Estimates, from a fitted model

Table. ML-estimated bandgap [eV].
Rb6MgZr3H20 = 3.96
BN0.97O0.03 (P-6m2) = 6.02
Tl2As0.96Si0.04GaS4 = 2.32
CdCu4Se2O7 = 2.54
Ca3CoIn0.05Rh0.95O6 (R-3c) = 0.88
C0.12Ti0.88O2 = 3.26
Sn0.53Ge0.47Se = 0.95
Pr2TiZnO6 = 3.35